Machine-learned estimates follow: all values approximate what the named method would give, and none is a calculation or measurement. Some random noise has been added.

ML-HSE06 predicts the neutral binding energy (referenced to the two isolated neutral defects, positive if pairing is favoured) for interstitial C as a nearest neighbour of substitutional Fe on the Ge site in SiGe (F-43m) to be 2.02 eV.
According to ML-HSE06, the binding energy (energy released when two neutral defects form a neutral pair) for O at an interstitial site and a single S atom replacing Si side by side in SiGe, ordered as zinc blende (the real alloy is random) equals 1.1 eV.
With exchange and correlation described by ML-HSE06, the pairwise binding energy for Ag at an interstitial site in the first coordination shell of a single Se atom replacing Ge in SiGe, ordered as zinc blende (the real alloy is random) (remark: all defects neutral) is about 0.30 eV.
Evaluating the defect-pair binding energy for one Sn atom in place of a host Si atom with S at a site normally held by Si as its nearest neighbour in silicon (remark: all defects neutral) with ML-HSE06 gives about 1.3 eV.
ML-HSE06 interstitial binding energy (relative to the existing neutral cluster and a distant neutral interstitial, positive if bound) for a single Hf interstitial bound to a vacancy with one As on neighbouring lattice sites in Si (Fd-3m): 3.6 eV.
The predicted capture energy (drop in energy on adding one neutral interstitial to the neutral cluster) for Si (Fd-3m) containing Cr at an interstitial site attached to a vacancy decorated with one Te on adjacent substitutional sites, using ML-HSE06, is about 2.99 eV.
The ML-HSE06 value of the neutral-pair binding energy (positive when the pair is more stable than its separate neutral parts) for an extra Hf atom between lattice sites with the Zr_Si substitutional defect as its nearest neighbour in silicon is 1.39 eV.
The ML-HSE06 value of the trap binding energy (last interstitial only, all species neutral, positive if trapped) for the complex formed when H at an interstitial site joins a vacancy with three Te on neighbouring lattice sites in germanium is 1.8 eV.
Entry for vanadium on the Ge sublattice paired with Sr at a site normally held by Si at nearest-neighbour distance in SiGe, ordered as zinc blende (the real alloy is random): ML-HSE06 pairing energy (isolated neutral defects minus neutral pair, positive if bound) = 2.90 eV.
Modelling the first-neighbour pair formed by Ti occupying one Si site and interstitial F in Si with ML-HSE06, one finds that the neutral-pair binding energy (positive when the pair is more stable than its separate neutral parts) is about 1.5 eV.
Turning to Fe substituting for Si directly beside a vacant Si site in SiGe, the ML-HSE06 defect binding energy (pair and separate parts all uncharged, positive means bound) amounts to about 0.73 eV.
With ML-HSE06, the pair dissociation energy (energy needed to split the neutral pair into isolated neutral defects) for one Hf atom in an interstitial position as a nearest neighbour of a substitutional Mn atom in germanium is about 2.4 eV.
Density functional theory with ML-HSE06 puts the pairwise binding energy for Na occupying one Ge site paired with the Br_Ge substitutional defect at nearest-neighbour distance in SiGe, ordered as zinc blende (the real alloy is random) (remark: all defects neutral) at 3.3 eV.
